Learned estimates of DFT results for materials that may not exist (not calculations).

| compound | space group | method | remark | result |
|---|---|---|---|---|
| AlAs(001)–HfRh interface | - | ML-r2SCAN with HSE06 band edges | this method failed a lab check | barrier height Φ_Bn 0.76 eV |
| bilayer AlSiSe3 | - | ML-r2SCAN+rVV10 | this method failed a lab check | work of adhesion 0.246 J m-2 |
| a-Ga25Si10Se65 (at.%) | - | ML-r2SCAN+rVV10 | a learned potential made the glass | volumetric mass density 4.23 g/cc |
| Bi3GaS6(10-1) slab | P21/m | ML-r2SCAN+rVV10 | - | surface formation energy 0.34 J m-2 |
| Cu(001) on LaInO3(001) (orthorhombic perovskite structure) | - | ML-r2SCAN+rVV10 with HSE06 band edges | - | barrier height Φ_Bn 1.54 eV |
| amorphous Sn54Al24In11Ba11 oxide | - | ML-r2SCAN with HSE06's shift | a learned potential made the glass; this method failed a lab check | predicted Tauc bandgap E_g 2.86 eV |
| cubic AlAs(100)/tetragonal LaSF(101) heterointerface, lattice match 3 | - | ML-r2SCAN+rVV10 with HSE06 band edges | - | valence-band edge of AlAs above that of LaSF 1.81 eV |
| H2KPdRb | I4mm | ML-r2SCAN | - | total (electronic + ionic) dielectric constant 9.5 |